ML estimates:

germanium monosulfide monolayer in contact with indium(001) was studied in ML-r2SCAN+rVV10 with HSE06 band edges (remark: this method failed a lab check), where its electron injection barrier equals 0.85 eV.
PbZnTeO6 [P321, No. 150] was studied in ML-DFT (r2SCAN), where its effective mass (holes) equals 5.7 mₑ.